Machine-learning estimates, not calculations

## Hf0.5Zr0.5O2 in hafnia's polar orthorhombic form, with Hf and Zr in alternate (001) planes, As_Zr-Si_Hf complex
ML-HSE06 results
binding energy (positive if they attract) (As_Zr(+1) + Si_Hf(0) → As_Zr–Si_Hf(+1)): 0.66 eV

## rock-salt MgO, single Hf atom replacing Mg and the Sb_Mg substitutional defect side by side
surrogate HSE06 results
remark: shallow levels aren't counted
transition level above valence band (+1/0): 5.45 eV